- InNiGe5Rh5 (Cmc21): ML-DFT (r2SCAN) plasma frequency 3.09 eV
- Co6Ga8Al (P-31m): ML-DFT (r2SCAN) plasma frequency 3.26 eV
- trigonal Al2C2CrV3 (P3m1, No. 156): ML-DFT (r2SCAN) plasma frequency 2.76 eV
- NaCu2Se2 (P-3m1): ML-DFT (r2SCAN) plasma frequency 2.78 eV
- tetragonal Be2Mg6Ni10Sc3 (I-42m, No. 121): ML-DFT (r2SCAN) plasma frequency 4.12 eV
- tetragonal Fe4Pt5Rh4 (P4_322, No. 95): ML-DFT (r2SCAN) plasma frequency 3.87 eV
- YScSi (Pnma): ML-DFT (r2SCAN) plasma frequency 1.64 eV
- rhombohedral Au7Ca3Pd2 (R-3m, No. 166): ML-DFT (r2SCAN) plasma frequency 4.35 eV
- cubic AuRhSb (F-43m, No. 216): ML-DFT (r2SCAN) plasma frequency 6.68 eV
- rhombohedral Mg4Ru5Sn6 (R3m, No. 160): ML-DFT (r2SCAN) plasma frequency 2.28 eV
- Y2MoRh5B2 (P4/mbm): ML-DFT (r2SCAN) plasma frequency 3.24 eV
- rhombohedral CuPd3Sc4 (R-3m, No. 166): ML-DFT (r2SCAN) plasma frequency 5.48 eV
- rhombohedral Al3Ba2Rh (R-3m, No. 166): ML-DFT (r2SCAN) plasma frequency 4.06 eV
- tetragonal Al2Ru (P4/mmm, No. 123): ML-DFT (r2SCAN) plasma frequency 3.14 eV
- hexagonal Ba5SiTl5 (P-6m2, No. 187): ML-DFT (r2SCAN) plasma frequency 1.86 eV
- orthorhombic Al2InY6 (Immm, No. 71): ML-DFT (r2SCAN) plasma frequency 1.39 eV
- tetragonal Ba4GaGe8Ni11Sn2 (I-4m2, No. 119): ML-DFT (r2SCAN) plasma frequency 3.53 eV
- orthorhombic Hf2LaP2 (Cmcm, No. 63): ML-DFT (r2SCAN) plasma frequency 2.87 eV
- tetragonal Cu4Sb2Sr (P4_2/mnm, No. 136): ML-r2SCAN, from the Fermi surface mean plasma frequency 3.26 eV
- orthorhombic CaRh3Si2 (Imma, No. 74): ML-DFT (r2SCAN) plasma frequency 4.18 eV
- orthorhombic Ca3CuRuSr6 (Amm2, No. 38): ML-DFT (r2SCAN) plasma frequency 2.04 eV
- NbSn2Te2W (P2/c): ML-r2SCAN+rVV10 plasma frequency 2.65 eV
- orthorhombic IrPtTiV (Pmmm, No. 47): ML-DFT (r2SCAN) plasma frequency 4.32 eV
- hexagonal Ca2Ge3Zn (P6/mmm, No. 191): ML-DFT (r2SCAN) plasma frequency 3.39 eV
- ZrN (R3m): ML-DFT (r2SCAN) plasma frequency 1.48 eV
- tetragonal BaPtTe3Zn (P4/nmm, No. 129): ML-r2SCAN+rVV10 plasma frequency 1.90 eV
- cubic GaNi27Si26 (Pm-3m, No. 221): ML-DFT (r2SCAN) plasma frequency 4.11 eV
- monoclinic AuPd2Sr4 (Cm, No. 8): ML-DFT (r2SCAN) plasma frequency 2.44 eV
- tetragonal Au3Ti4V (P4/mmm, No. 123): ML-DFT (r2SCAN) plasma frequency 3.49 eV
- Y2GaSi2 (Immm): ML-DFT (r2SCAN) plasma frequency 4.24 eV
- orthorhombic Rh5Sc2V (Pbam, No. 55): ML-DFT (r2SCAN) plasma frequency 3.38 eV
- cubic Er2OsPt (Fm-3m, No. 225): ML-DFT (r2SCAN) plasma frequency 3.82 eV